# Machine-learning estimates for real and hypothetical materials (not simulated directly)

[ML-r2SCAN] orthorhombic BiCuO3 (bismuth copper oxide) (space group Pnma, orthorhombic): Young's modulus = 76 GPa